Surrogate-model predictions

formula & functional & remark & interfacial work of separation [J m-2] \\
\hline
tetragonal ZnGa$_{2}$Se$_{4}$(001) covered by cubic ZrOS(100) & ML-r²SCAN+rVV10 & - & 2 \\
orthorhombic Ca$_{2}$SnO$_{4}$(101) covered by cubic Ca(111) & ML-r²SCAN+rVV10 & this method failed a lab check: work of separation & 2 \\
film of Ce(001) on TiAl-terminated Ti$_{3}$AlC(001) & ML-r²SCAN+rVV10 & this method has passed no lab check, and failed one on pairs that react & 2.4 \\
Pt3Sn(111) on Ta2O5(110) (B-type pentoxide structure) & ML-r²SCAN+rVV10 & this method failed a lab check: a work of adhesion's change between two substrates & 1 \\
cubic InP(111)B covered by rhombohedral KPrS$_{2}$(0001) & ML-r²SCAN+rVV10 & - & 0.5 \\
Pm-3m HfRu(111) on P-3m1 HfSe2(0001) & ML-r²SCAN+rVV10 & this method failed a lab check: work of separation & 1.7 \\
Pnma Pd3B(001) on Fm-3m La(110) & ML-r²SCAN+rVV10 & - & 3.4 \\
trigonal ZrTe$_{2}$(0001) covered by orthorhombic ZrTe$_{5}$(010) & ML-r²SCAN+rVV10 & - & 0.2 \\
tetragonal SnO$_{2}$(100) covered by GaSe(0001) [P6$_{3}$/mmc] & ML-r²SCAN+rVV10 & - & 0.3 \\
film of AgMg(110) on TiB(210) & ML-r²SCAN+rVV10 & this method has passed no lab check, and failed one on pairs that react & 2.4 \\
tetragonal PbTiO$_{3}$(100) covered by cubic TaC(100) & ML-r²SCAN+rVV10 & this method failed a lab check: work of separation & 1.6 \\
hexagonal Tc(10$\bar{1}$0) covered by D8m V$_{5}$Si$_{3}$(100) & ML-r²SCAN+rVV10 & - & 5.2 \\
cubic LaAlO$_{3}$(110) covered by B32 LiGa(110) & ML-r²SCAN+rVV10 & this method failed a lab check: work of separation & 1.2 \\
monoclinic HfSe$_{3}$(001) covered by orthorhombic perovskite NaMgF$_{3}$(001) & ML-r²SCAN+rVV10 & - & 0.3 \\
orthorhombic PtO$_{2}$(010) covered by cubic PtSn$_{2}$(111) & ML-r²SCAN+rVV10 & this method failed a lab check: work of separation & 2.3 \\
tetragonal AgLaOS(102) covered by Mn5Si3-type Y$_{5}$Si$_{3}$(10$\bar{1}$0) & ML-r²SCAN+rVV10 & this method failed a lab check: work of separation & 2.2 \\
trigonal La$_{2}$O$_{3}$(0001) covered by cubic BaSe(100) & ML-r²SCAN+rVV10 & - & 0.6 \\
AlB2-type ThNi$_{2}$(10$\bar{1}$0) covered by hexagonal PtSn(10$\bar{1}$0) & ML-r²SCAN+rVV10 & - & 2.9 \\
Cmcm NiB(010) on Fm-3m ScSe(100) & ML-r²SCAN+rVV10 & - & 1.6 \\
P63/mmc V2AlC(0001) on R-3m Pt2Te3(0001) & ML-r²SCAN+rVV10 & - & 2.3 \\
orthorhombic FeP$_{2}$(101) covered by orthorhombic perovskite SrRuO$_{3}$(010) & ML-r²SCAN+rVV10 & this method failed a lab check: work of separation & 3 \\
trigonal BaMg$_{2}$Sb$_{2}$(10$\bar{1}$1) covered by tetragonal Ti$_{2}$N(210) & ML-r²SCAN+rVV10 & this method failed a lab check: work of separation & 1.5 \\
tetragonal Mo$_{2}$N(001) covered by orthorhombic Hf$_{3}$AlN(010) & ML-r²SCAN+rVV10 & - & 3.9 \\
rhombohedral Sb$_{2}$TeSe$_{2}$(0001) covered by hexagonal TaSi$_{2}$(10$\bar{1}$1) & ML-r²SCAN+rVV10 & this method failed a lab check: work of separation & 1.1 \\
trigonal MgBr$_{2}$(0001) covered by hexagonal Hf(0001) & ML-r²SCAN+rVV10 & this method failed a lab check: work of separation & 0.3 \\
antifluorite Ir$_{2}$P(100) covered by tetragonal TiGa$_{3}$(001) & ML-r²SCAN+rVV10 & - & 6.3 \\
tetragonal KAgO(110) covered by trigonal CaSb$_{2}$O$_{6}$(10$\bar{1}$1) & ML-r²SCAN+rVV10 & - & 1.2 \\
Pm-3m TiRe(100) on I-42d CuInSe2(110) & ML-r²SCAN+rVV10 & this method failed a lab check: work of separation & 2.6 \\
tetragonal Ta$_{2}$Si(211) covered by cubic HfC(100) & ML-r²SCAN+rVV10 & - & 2.8 \\
cubic TmAu(100) covered by orthorhombic PdGe(101) & ML-r²SCAN+rVV10 & - & 3.2 \\
orthorhombic TaNi$_{3}$(010) covered by cubic ZrMo$_{2}$(111) & ML-r²SCAN+rVV10 & - & 5.4 \\
hexagonal Al$_{5}$C$_{3}$N(0001) covered by cubic LaS(100) & ML-r²SCAN+rVV10 & this method failed a lab check: work of separation & 0.8 \\